Estimated by a model fitted to DFT

| compound | symmetry | system | functional | binding energy (positive if they attract) (Ge_Al(-1) + K_i(-1) → Ge_Al–K_i(-2)) [eV] |
|---|---|---|---|---|
| alpha-Al2O3 | R-3c | Ge on Al's site next to interstitial K | estimated hybrid DFT (HSE06) | 2.15 |